{"compound": "Sc4PtCo3", "space_group": "P4/mmm, #123", "method": "ML-DFT (r2SCAN)", "interband ε2 (1.5 eV)": 14.6}
{"compound": "Sr2Cu5In", "space_group": "Cmcm, #63", "method": "ML-DFT (r2SCAN)", "interband ε2 (1.5 eV)": 19.4}
{"compound": "W3MgB3", "space_group": "Cmcm, #63", "method": "ML-DFT (r2SCAN)", "interband ε2 (1.5 eV)": 24.1}
{"compound": "Mg3Al10Zn5Rh18", "space_group": "Immm", "method": "ML-DFT (r2SCAN)", "interband ε2 (1.5 eV)": 18.6}
{"compound": "Sr2ZrSn5", "space_group": "I4/mmm", "method": "ML-DFT (r2SCAN)", "interband ε2 (1.5 eV)": 31.0}
{"compound": "Hf4Ir3Mg", "space_group": "R-3m, #166", "method": "ML-DFT (r2SCAN)", "interband ε2 (1.5 eV)": 24.4}
{"compound": "YPtAs", "space_group": "F-43m, #216", "method": "ML-DFT (r2SCAN)", "interband ε2 (1.5 eV)": 11.2}
{"compound": "SrIr3Ge3", "space_group": "I4/mmm, #139", "method": "ML-DFT (r2SCAN)", "interband ε2 (1.5 eV)": 16.0}
{"compound": "SrAu2Al", "space_group": "Pnma, #62", "method": "ML-DFT (r2SCAN)", "interband ε2 (1.5 eV)": 23.5}
{"compound": "LaCuSn", "space_group": "P63mc, #186", "method": "ML-DFT (r2SCAN)", "interband ε2 (1.5 eV)": 30.4}
{"compound": "Zn8Au5Sb", "space_group": "I4mm, #107", "method": "ML-DFT (r2SCAN)", "interband ε2 (1.5 eV)": 35.3}
{"compound": "Cu12AuBi3", "space_group": "P-6, #174", "method": "ML-DFT (r2SCAN)", "interband ε2 (1.5 eV)": 27.7}